Learned estimates of DFT results for known or invented materials (not first-principles results)

Formula & Space group & System & Theory & Remark & Result \\
\hline
interface of AlP with In0.1875Al0.0625Ga0.75As, pseudomorphic on GaP(001) & - & - & ML-HSE06 + spin-orbit coupling & this method failed a lab check & electron barrier from the first layer into the second 0.34 eV \\
glassy GeO2-Al2O3-B2O3 (24.1 mol% Al2O3 and 13.8 mol% B2O3, balance GeO2) & - & - & ML-r²SCAN with HSE06's shift & a learned potential made the glass; this method failed a lab check & predicted Tauc gap 4.85 eV \\
Sn7Fe2Sc6 & No. 12 & - & ML-r2SCAN & - & shear modulus 41.2 GPa \\
YIr2 on BeTe(001) & - & - & ML-r²SCAN with HSE06 band edges & this method failed a lab check & electron barrier 1.56 eV \\
face-centered cubic Au(110) contact on tetragonal Ba2ZrO4(001) & - & - & ML-r²SCAN+rVV10 with HSE06 band edges & this method failed a lab check & electron barrier 2.22 eV \\
Ba(110) on MoB2(10−14) (rhombohedral MoB2 structure) & - & - & ML-r²SCAN+rVV10 & this method failed a lab check & work of separation 2.23 J/m² \\
Mn7CuO12 & No. 123 & single Cu ↔ Mn site swap, charge: 0 & ML-r²SCAN+U & - & energy to exchange two nearby atoms 0.52 eV \\
In3Be2As3S2 & No. 160 & (11-26) surface & ML-RPBE & - & adsorption energy of H by RPBE 0.26 eV \\
GeRuBr8 & No. 19 & - & ML-r2SCAN & - & electronic permittivity by r2SCAN 4.56 \\
interface of β-Al0.75In0.5Ga0.75O3 with β-Ga0.5Al1.5O3, pseudomorphic on β-Al0.25In0.25Ga1.5O3(−201) & - & - & an ML model of a dielectric-dependent hybrid + spin-orbit coupling & this method failed a lab check & hole barrier from the first layer into the second 0.59 eV \\
cubic PbTe(100)/orthorhombic Sr3Sn2O7(100) & - & - & ML-r²SCAN+rVV10 & this method failed a lab check & work of separation 0.55 J/m² \\
CoSrO2 & No. 63 & - & ML-r2SCAN & - & static permittivity 14.8 \\
hexagonal ZnO(11-20) on orthorhombic CaZrO3(010) & - & - & ML-r²SCAN+rVV10 with HSE06 band edges & - & valence offset (film less substrate) 0.66 eV \\
Ag2Nb4O11 & R-3c & neutral Ag vacancy, Ag-rich & ML-r2SCAN & - & defect formation energy 1.06 eV \\
a-Al2O3 covered by crystalline Ta3Ni & - & - & ML-r2SCAN & a learned potential made the glass & unrelaxed work of separation 3.27 J/m² \\
Dy5B2Te2 & No. 1 & - & ML-r2SCAN & - & resistivity at 300 K 167 μΩ cm \\
HfO2 & No. 61 & (111) surface, from the bulk band edges & ML-HSE06 & - & ionization potential 8.12 eV \\
P63/mmc Ti(0001) on F-43m GaP(110) & - & - & ML-r²SCAN+rVV10 with HSE06 band edges & this method failed a lab check & electron barrier 1.05 eV \\
Al3Sb13BrF41 & No. 5 & - & ML-r2SCAN & - & electronic permittivity 2.77 \\
AlInLiGe2N5 & No. 4 & (10-1) surface & ML-r2SCAN & - & surface energy 1.76 J/m² \\
Si3Ag6Hg3Te9SeS2 & No. 8 & S vacancy, in the growth that favours it most & ML-r²SCAN+rVV10 with HSE06 band edges & further charges may be stable & formation energy with Fermi level in mid gap 0.91 eV \\
YSi2 & No. 139 & (110) surface & ML-RPBE & - & adsorption energy of O by RPBE -1.10 eV \\
amorphous Ba41Sc37Zr22 oxide & - & - & ML-r²SCAN+rVV10 & a learned potential made the glass & formation energy -3.49 eV/atom \\
SrSnO3/CaHf0.25Sn0.75O3 on Ba0.5Pb0.5Hf0.25Ti0.75O3(001) & - & - & an ML model of a dielectric-dependent hybrid + spin-orbit coupling & this method failed a lab check & hole barrier from the first layer into the second -0.03 eV \\
Ga2AsSb with an a-Si0.7Ti0.3O1.71N0.19 overlayer & - & - & ML-r²SCAN with hybrid band edges & a learned potential made the glass; this method failed a lab check & electron barrier 2.23 eV \\
Co4Al3Mn3Ta5Ge5 & No. 123 & - & ML-HSE06 & - & predicted band gap 0.00 eV \\
MnCaNa2Cl6 & No. 146 & - & ML-HSE06 & - & predicted band gap 5.63 eV \\
Y4Se3S3 & R3m & - & ML-HSE06+D3 & - & energy of formation -2.20 eV per atom \\
amorphous Ni52Nb27Na21 oxide & - & - & ML-r²SCAN+rVV10 & a learned potential made the glass & density 4.73 g/cm³ \\
SnNaRbS2O & No. 12 & - & ML-r²SCAN+rVV10 & - & predicted band gap 2.73 eV \\
Dy2SrTe4 & No. 12 & - & ML-r2SCAN & - & bulk modulus 30.2 GPa \\
MnRh2O4 & Fd-3m & - & ML-HSE06 & - & predicted band gap 2.82 eV \\